Properties predicted by machine learning for materials that may not exist

ML-r2SCAN meta-GGA run on Ca1 Hf1 N2 [Pnma, #62] finished: electron effective mass along [001] = 0.8 m_0
ML-r2SCAN meta-GGA run on Cd2 F6 Sn1 [I4/mmm, #139] finished: electron effective mass along [001] = 0.8 m_0